crystal & functional & interface energy [J/m²] \\
\hline
ZnS(001)/TiAl2 interface & ML-r2SCAN meta-GGA & 0.56 \\
TaNi2Ga on ZnO(10-10) & ML-r2SCAN meta-GGA & 0.72 \\
SiGe(001)/CuAl interface & ML-r2SCAN meta-GGA & 1.13 \\
AlGaN2(000-1)/Ta2Co interface & ML-r2SCAN meta-GGA & 0.99 \\
Si(001)/TaPd2 interface, with segregated Ag & ML-r2SCAN meta-GGA & 0.30 \\
InAlP2(110)/Zr2Pd interface & ML-r2SCAN meta-GGA & -0.47 \\
AlN(0001)/WGe2 interface & ML-r2SCAN meta-GGA & 2.36 \\
α-Ga2O3(0001)/NbRh3 interface & ML-r2SCAN meta-GGA & 1.64 \\
GaN(000-1)/YTe interface & ML-r2SCAN meta-GGA & 0.45 \\
GaN(0001)/TiIr interface & ML-r2SCAN meta-GGA & 0.30 \\
β-Ga2O3(001)/WSi2 interface & ML-r2SCAN meta-GGA & 1.84 \\
SiGe(001)/LaPb3 interface & ML-r2SCAN meta-GGA & 0.38 \\
3C-SiC(110)/Hf5Sn3 interface & ML-r2SCAN meta-GGA & 1.54 \\
ZnS(110)/VRh3 interface & ML-r2SCAN meta-GGA & 1.12 \\
O-terminated diamond(110)/LaTe interface & ML-r2SCAN meta-GGA & -2.15 \\
Si(111)/Ta5Sb4 interface & ML-r2SCAN meta-GGA & 0.96 \\